Estimates for ideal, clean interfaces

ML-r2SCAN+rVV10 predicts that Hf<sub>5</sub>Al<sub>3</sub>N (10-10) [P6<sub>3</sub>/mcm] on a TaIr<sub>3</sub> (100) [Pm-3m] substrate has a W<sub>sep</sub> of 5.81 J m-2. ML-r2SCAN+rVV10 predicts that SrSn<sub>2</sub>As<sub>2</sub> (0001) [R-3m] on a HfGe<sub>2</sub> (021) [Cmcm] substrate has a W<sub>sep</sub> of 0.77 J m-2. ML-r2SCAN+rVV10 predicts that Pnma IrSi(101) on Fm-3m CaTe(100) (remark: this method failed a lab check: work of separation) has a W<sub>sep</sub> of 0.74 J m-2. ML-r2SCAN+rVV10 gives FeCo (110) [Pm-3m] on an InGaN<sub>2</sub> (100) [Pmc2<sub>1</sub>] [wurtzite (11-20)] substrate (remark: this method failed a lab check: work of separation) a W<sub>sep</sub> of 2.74 J m-2. ML-r2SCAN+rVV10 gives AlP (110) [F-43m] on a LaAlO<sub>3</sub> (10-14) [R-3c] substrate a W<sub>sep</sub> of 2.38 J m-2. ML-r2SCAN+rVV10 predicts that MgNb<sub>2</sub>O<sub>6</sub> (100) [Pbcn] on a ZrO<sub>2</sub> (210) [Pca2<sub>1</sub>] substrate has a W<sub>sep</sub> of 2.07 J m-2. ML-r2SCAN+rVV10 predicts that HfGeO<sub>4</sub> (001) (scheelite structure) covered by Pb (001) (remark: this method failed a lab check: a work of adhesion's change between two substrates) has a W<sub>sep</sub> of 0.44 J m-2. ML-r2SCAN+rVV10 gives BiF<sub>3</sub> (100) [Pnma] on a MgTe (10-10) [P6<sub>3</sub>mc] substrate a W<sub>sep</sub> of 1.12 J m-2. ML-r2SCAN+rVV10 gives TiRu (110) [Pm-3m] on a Ta<sub>6</sub>S (100) [C2/c] substrate a W<sub>sep</sub> of 3.99 J m-2. ML-r2SCAN+rVV10 gives LiPd (10-10) [P-6m2] on a V (111) [Im-3m] substrate a W<sub>sep</sub> of 3.86 J m-2. ML-r2SCAN+rVV10 predicts that K<sub>2</sub>MgH<sub>4</sub> (001) [I4/mmm] on a Mg<sub>3</sub>NF<sub>3</sub> (100) [Pm-3m] substrate has a W<sub>sep</sub> of 1.26 J m-2. ML-r2SCAN+rVV10 gives NbAs (103) [I4<sub>1</sub>md] on a LaMg (100) [Pm-3m] substrate a W<sub>sep</sub> of 2.36 J m-2.